crystal, space group, case, method, remark, result
C30H28N2O14Zn3, P-1, -, ML-r2SCAN+rVV10, -, formation energy -0.47 eV/atom
MgIn12Ga7, R-3, -, ML-DFT (r2SCAN), -, Drude plasma energy ħΩ_p 5.29 eV
Ba2SrWO6, R-3, "Li_i defect, in the growth that favours it most", ML-r2SCAN with HSE06 band edges, further charges may be stable, defect formation energy E^f for a mid-gap Fermi level -0.43 eV
MgSn2O5, Cc, -, ML-DFT (r2SCAN), -, shear modulus μ 79 GPa